Estimated by a model fitted to DFT

Task: estimate the estimated r2SCAN+rVV10 result for Pt3Sn (111) on a MoO2 (−101) substrate (remark: this method has passed no lab check, and failed one on pairs that react).
Answer: work of interfacial separation per unit area 1.21 J/m²

Q: What does estimated r2SCAN+rVV10 give for cubic BaMoO3 (110) with a cubic Nb3Sn (100) overlayer?
A: The interface separation energy is 2.12 J/m².

Q: What does estimated r2SCAN+rVV10 give for L12-ordered CuAu3 (111) with a Fe2P-type Pd2Si (0001) overlayer?
A: The interface separation energy is 2.52 J/m².

Q: What does estimated r2SCAN+rVV10 give for cubic PrB6 (111) with a trigonal Ti3O (0001) overlayer?
A: The interface separation energy is 3.7 J/m².

Task: estimate the estimated r2SCAN+rVV10 result for cubic K2PdCl6 (110) with a monoclinic Nb2Se3 (10-1) overlayer (remark: this method failed a lab check: work of separation).
Answer: interface separation energy 0.55 J/m²

Task: estimate the estimated r2SCAN+rVV10 result for rhombohedral Ca2AsI (10-14) with a tetragonal Rb2HgO2 (001) overlayer.
Answer: interface separation energy 0.21 J/m²

Task: estimate the estimated r2SCAN+rVV10 result for Pm-3m MgPd(111) on Pnnm Pd2B(010).
Answer: interface separation energy 3.01 J/m²

Task: estimate the estimated r2SCAN+rVV10 result for Cu (001) on a corundum-type In2O3 (0001) substrate (remark: this method failed a lab check: a work of adhesion's change between two substrates).
Answer: work of interfacial separation per unit area 1.42 J/m²